{"formula": "GeSe₂ (germanium diselenide)", "sg": "Fdd2, No. 43", "case": "Al dopant on a Ge site (AlGe), under the most favorable growth conditions for the defect", "xc": "ML-r2SCAN+rVV10 with HSE06 band edges", "remark": "further charges may be stable", "formation energy with Fermi level in mid gap [eV]": 0.29}
{"formula": "Ce₃BeYTe₇", "sg": "Fdd2, No. 43", "xc": "ML-r²SCAN", "energy of formation [eV/atom]": -1.50}
{"formula": "Ga₅O₆N", "sg": "C2/m, No. 12", "xc": "ML-r2SCAN+rVV10", "hole mass [m_e]": 2.90}
{"formula": "melt-quenched amorphous Te-Se-Ge (31 at.% Se and 17 at.% Ge, balance Te)", "xc": "ML-r2SCAN+rVV10", "remark": "a learned potential made the glass", "density [g/cm³]": 5.04}
{"formula": "Na₅PS₄F₂", "sg": "Amm2, No. 38", "xc": "ML-HSE06", "estimated band gap [eV]": 3.71}
{"formula": "GaSb/In0.375Al0.625As0.75Sb0.25 on GaSb(001)", "xc": "ML-HSE06 + SOC", "remark": "this method failed a lab check", "electron barrier from the first layer into the second [eV]": -0.11}
{"formula": "C₄₉-TiSi₂ on ZnO(0001)", "xc": "ML-r2SCAN with HSE06 band edges", "remark": "this method failed a lab check", "electron barrier [eV]": -0.78}
{"formula": "amorphous SiO₂/HfO₂ with a mixed-oxide dipole layer (75% Sr, 25% Dy)", "xc": "ML-r²SCAN", "remark": "a learned potential made the glass; this method failed a lab check; the HfO2 is largely crystalline", "threshold shift [V]": -1.004}